Estimated by a model fitted to DFT

With estimated HSE06, we obtain for C at a site normally held by Ga immediately neighbouring an extra Ga atom between lattice sites in wurtzite GaN (P63mc) a binding energy for C_Ga(+1) + Ga_i(+1) → C_Ga–Ga_i(+2) of 3.26 eV.
Calculations on Br on the O site next to C replacing an O atom in polar orthorhombic HfO2 (Pca21) with surrogate HSE06 yield a E_B (neutral) of 3.02 eV.
Calculations on Re on the Al site beside a Ga atom occupying an Al site in wurtzite AlN with estimated HSE06 yield a pair binding energy at total charge +2 of -0.02 eV.
Calculations on the Be_C-Pd_C pair in cubic diamond (C) with ML-estimated HSE06 yield an association energy for Be_C(-2) + Pd_C(0) → Be_C–Pd_C(-2) of 1.5 eV.
With ML-predicted HSE06, we obtain for the Ni_i defect as a nearest neighbour of a single Li interstitial in Si2N2O (Cmc21) (remark: shallow levels aren't counted) a +2/+1 level relative to the VBM of 1.5 eV.
With surrogate HSE06, we obtain for F on O's site next to interstitial Cu in corundum (Al2O3) a Fermi-level-dependent binding energy at mid-gap of -0.23 eV.
Calculations on the 0 state of interstitial W in zinc-blende ZnS with surrogate HSE06 yield a hopping barrier for long-range diffusion of 1.24 eV.
Calculations on the interstitial Sn atom in the +2 charge state in WS2 (P63/mmc) (bulk 2H) with surrogate HSE06 yield a migration energy of 1.42 eV.
Calculations on the Cl_i-H_i complex in C-type Y2O3 with estimated HSE06 (remark: shallow levels aren't counted) yield a thermodynamic 0/-2 level above the valence band of 3.91 eV.
Calculations on a vacancy left by a missing Ga atom and substitutional B on the Ga site on neighbouring sites in β-Ga2O3 (C2/m) with ML-estimated HSE06 (remark: shallow levels aren't counted) yield a ε(-2/-3) above the valence band maximum of 2.21 eV.
With ML-r2SCAN, we obtain for Fe migration by the interstitial mechanism in TiO2 (P42/mnm) (rutile, charge 0) a kinetic barrier to long-range diffusion of 0.74 eV.
Calculations on Te_P with a neighbouring V_P [0] in GaP (zinc-blende) with ML-estimated HSE06 yield an energy barrier for diffusion (excluding formation) of 3.13 eV.
Calculations on the 1NN complex of one Cu atom in an interstitial position with a single Li atom replacing W in 2H-WSe2 (P63/mmc) with surrogate HSE06 (remark: shallow levels aren't counted) yield a 0/-1 level relative to the VBM of 0.41 eV.
With estimated HSE06, we obtain for Al on the B sublattice and the S_N substitutional defect side by side in h-BN (P63/mmc) (remark: shallow levels aren't counted) a position of the +1/0 level above the VBM of 3.66 eV.
With ML-estimated HSE06, we obtain for C substituting for Ge immediately neighbouring the Sb-on-Ge substitution in diamond-cubic Ge (Fd-3m) a stabilization energy of the pair in C_Ge(0) + Sb_Ge(+1) + 2 e⁻ → C_Ge–Sb_Ge(-1) of 0.13 eV.
Calculations on a K interstitial beside an extra, interstitial C atom in β-Si3N4 with ML-HSE06 yield a binding energy (positive if they attract) (C_i(+1) + K_i(+1) → C_i–K_i(+2)) of -0.19 eV.